Values estimated by a neural network for real and hypothetical materials (not simulated directly).

[ML-DFT-r2SCAN] Pa6Zn5Sn [Cmmm]: interband ε2 (1.5 eV) = 36.7
[ML-DFT-r2SCAN] IrCu5Ba6 [Immm]: interband ε2 (1.5 eV) = 9.0
[ML-DFT-r2SCAN] CaLaAgSi3 [Fmmm]: interband ε2 (1.5 eV) = 12.0
[ML-DFT-r2SCAN] LaNiZnAl [R3m]: interband ε2 (1.5 eV) = 19.9
[ML-DFT-r2SCAN] ZrY2Au4In [R-3m]: interband ε2 (1.5 eV) = 23.1
[ML-DFT-r2SCAN] Mg3Mn10Zn18Cr5 [Fmm2]: interband ε2 (1.5 eV) = 32.1
[ML-DFT-r2SCAN] LaRhIn [I41md]: interband ε2 (1.5 eV) = 20.6
[ML-DFT-r2SCAN] Sc3TaInSi2F4 [Immm]: interband ε2 (1.5 eV) = 8.5
[ML-DFT-r2SCAN] Lu4AgGe6Ru [C2/m]: interband ε2 (1.5 eV) = 24.0
[ML-DFT-r2SCAN] SrAlSn3 [C2/m]: interband ε2 (1.5 eV) = 30.5
[ML-DFT-r2SCAN] Ba2In2Ge2Sn [R-3]: interband ε2 (1.5 eV) = 22.5
[ML-DFT-r2SCAN] V3Os4Ga [P4/mmm]: interband ε2 (1.5 eV) = 30.2
[ML-DFT-r2SCAN] ZnGa2Al5 [I4/mmm]: interband ε2 (1.5 eV) = 38.3
[ML-DFT-r2SCAN] ZrTi3Co4 [P4/mmm]: interband ε2 (1.5 eV) = 15.6
[ML-DFT-r2SCAN] Al4Co7Sn3Ge3 [Im-3m]: interband ε2 (1.5 eV) = 24.3
[ML-DFT-r2SCAN] BaRuIrSi2 [I-4m2]: interband ε2 (1.5 eV) = 13.4
[ML-DFT-r2SCAN] Y4RhGe [C2/c]: interband ε2 (1.5 eV) = 19.0
[ML-DFT-r2SCAN] Nb2InPd6Pt [Imm2]: interband ε2 (1.5 eV) = 32.2
[ML-DFT-r2SCAN] Zr3Ru2CuIn3 [P-62m]: interband ε2 (1.5 eV) = 29.1
[ML-DFT-r2SCAN] LaRh3Si2 [P6/mmm]: interband ε2 (1.5 eV) = 22.1
[ML-DFT-r2SCAN] ThCa6In4 [P-6]: interband ε2 (1.5 eV) = 25.0
[ML-DFT-r2SCAN] Sc2RhZn [Amm2]: interband ε2 (1.5 eV) = 22.3
[ML-r2SCAN+rVV10] CaAl5S8 [F-43m]: interband ε2 (1.5 eV) = 0.575
[ML-DFT-r2SCAN] YAs2Ge2 [P4/nmm]: interband ε2 (1.5 eV) = 21.5
[ML-DFT-r2SCAN] Pd3Ir [I-4]: interband ε2 (1.5 eV) = 42.5
[ML-DFT-r2SCAN] NbAlB4 [Immm]: interband ε2 (1.5 eV) = 19.9
[ML-DFT-r2SCAN] CaZn11In [C2/m]: interband ε2 (1.5 eV) = 53.2
[ML-DFT-r2SCAN] Ba3Zn4Ga2 [C2/m]: interband ε2 (1.5 eV) = 18.7
[ML-DFT-r2SCAN] Ta3Ga [Cmcm]: interband ε2 (1.5 eV) = 32.6
[ML-DFT-r2SCAN] LaTa4Tc2BiPt17 [P1]: interband ε2 (1.5 eV) = 34.3
[ML-DFT-r2SCAN] Ba15Cu10Pt21Rh14 [I4/mmm]: interband ε2 (1.5 eV) = 24.4
[ML-DFT-r2SCAN] CaIr2As2 [P4/nmm]: interband ε2 (1.5 eV) = 22.4